ML estimates for materials that may not exist

crystal, space group, system, method, work function [eV]
Ti4InN, "C2/m, no. 12", (20-1)-oriented surface, ML-r²SCAN, 4.25
Sc4Zn13Ga5Pd6, "F-43m, no. 216", (100)-oriented surface, ML-r²SCAN, 4.18